Estimates, from a fitted model

ML-estimated compression modulus [GPa]
Ga1.97Al0.03Se3 45
BaS2Pt 45
SnN3 70
GaScO3 200
LaP12Pt4 160
CaO6 25
Re3C 390
NaN 32